ZrWFe in Imma, (001)-oriented surface / ML-r2SCAN / surface energy σ: 2.7 J/m²
CsNa2TlSiO4 in Ima2, (100)-oriented surface / ML-r2SCAN+rVV10 / valence band maximum below the vacuum level: 4.3 eV
amorphous Te21Ta8.5W1.9O68.7 / ML-r2SCAN+rVV10 (remark: a learned potential made the glass) / Young's modulus: 57 GPa
Cs2PbSnSeS3 in Cm, (010) surface, from the bulk band edges / ML-r2SCAN / valence band maximum below the vacuum level: 4.9 eV
palladium selenite in #12, Ho atom occupying a Pd lattice site / ML-DD-RSH-CAM (remark: further charges may be stable; 4f levels left out) / ε(+1/0) − E_v: 2.3 eV
TlLiPuCl6 in C2 / ML-HSE06 / predicted energy gap: 2.2 eV
amorphous Y78Cu22 oxynitride with 50% N / ML-r2SCAN (remark: a learned potential made the glass) / ε_s: 21
Re(0001)/1L-MoTe2 contact / ML-r2SCAN+rVV10 with HSE06 band edges (remark: this method failed a lab check) / φ_Bn: 0.6 eV
RhTe6Cl3 in R-3c / ML-r2SCAN+rVV10 / r2SCAN-BTE orientationally averaged lattice thermal conductivity at 300 K in the isotopically pure limit: 1.4 W/m-K
HfPdH in Cmcm / ML-r2SCAN / predicted energy gap: 0.0 eV
Be2ZnCd3Te6 in C2/c / ML-HSE06 / electronic part of the relative permittivity (ε_el): 7.2
GaIn3P4 in P3m1 / ML-HSE06 / formation energy per atom: -0.3 eV per atom
hexagonal ZnS(0001)A [4H polytype]/orthorhombic GeS(100) interface / ML-r2SCAN+rVV10 with HSE06 band edges / valence band discontinuity ΔE_v (positive if higher in ZnS): -1.6 eV
CdMgS (18.75% Cd)/AlGaAs (6.25% Al) heterojunction on Al0.25Ga0.75As(001) / ML-HSE06+SOC (remark: this method failed a lab check) / conduction band discontinuity ΔE_c (positive if higher in Al0.0625Ga0.9375As): -0.2 eV
KLi4GaSe2S2 in Cm, (021)-oriented surface / ML-r2SCAN / valence band maximum below the vacuum level: 4.7 eV
Ta(110)/RuO2(100) stack / ML-r2SCAN+rVV10 (remark: this method failed a lab check) / separation work: 5.5 J/m²